ML-r²SCAN predicts that Ti$_{8}$Zn$_{5}$In$_{2}$Ag$_{5}$ [P4$_{2}$/mmc, no. 131] has an ε$_{2}$^inter(1.5 eV) of 26.9.

ML-r²SCAN gives Sr2InAlO5 [Imma] a single-crystal elastic constant C33 of 212 GPa.